Estimates from a network trained on simulations (not simulated directly).

| formula | symmetry | system | theory | remark | result |
|---|---|---|---|---|---|
| Y9Sc9TaN22F3 | P3m1 | - | ML-r²SCAN | - | ΔEf -2.00 eV atom⁻¹ |
| Re6GaAs13 | R3m | interstitial H | an ML model of the study of a defect (r²SCAN, against HSE06's band edges) | further charges may be stable | energy of formation of the defect with the Fermi energy at the gap centre, in the growth limit that favours it 1.40 eV |